Surrogate-model predictions

Compound & Functional & Remark & Work of separation [J/m²] \\
\hline
cubic LiBr(100) on top of orthorhombic Ba$_2$PdF$_6$(100) & surrogate r²SCAN+rVV10 & - & 0.57 \\
CsCl-type LiTl(110) on top of orthorhombic Fe$_3$C(010) & surrogate r²SCAN+rVV10 & - & 2.06 \\
Pm-3m ZrIr3(100) on Cc Ga2Se3(010) & surrogate r²SCAN+rVV10 & this method failed a lab check: work of separation & 2.46 \\
P4/mmm TiAl(101) on Pnma Sr2Ge(001) & surrogate r²SCAN+rVV10 & this method failed a lab check: work of separation & 1.49 \\